Rough figures, taken from calculations and perturbed at random

Q: What does approximate HSE give for interstitial F adjacent to a vanadium-for-Si substitution in 4H-CSi?
A: The pairing energy (isolated defects minus complex) for vanadium_Si (q = 0) + F_i (q = -1) ⇌ (vanadium_Si–F_i) (q = -1) is 0.8 eV.

Q: What does approximate HSE give for migration of the K interstitial in polar orthorhombic HfO2 (q=+1)?
A: The migration barrier along [1 0 0] is 1.45 eV.